Surrogate-model predictions

Formula, Case, Method, "Complex binding energy ((N_{O}–P_{Hf})^0 formed from N_{O}^-1 + P_{Hf}^+1, positive means attraction) [eV]"
monoclinic HfO2, complex of N replacing O and P replacing Hf, surrogate hybrid DFT (HSE06), 1.13